Predictions of a model fitted to DFT for possibly hypothetical materials (not first-principles results)

Calculations on As19Te21O60 glass (at.%) with an ML model of a learned potential yield a mass per unit volume of 4.53 g/cm³.

Calculations on Sb10Te8Se82 glass (at.%) with an ML model of a learned potential yield a mass per unit volume of 4.57 g/cm³.

With an ML model of a learned potential, we obtain for amorphous Ge15As11Te74 a mass per unit volume of 5.38 g/cm³.

Calculations on Ge7Si10As20Te63 glass (at.%) with an ML model of a learned potential yield a mass per unit volume of 5.03 g/cm³.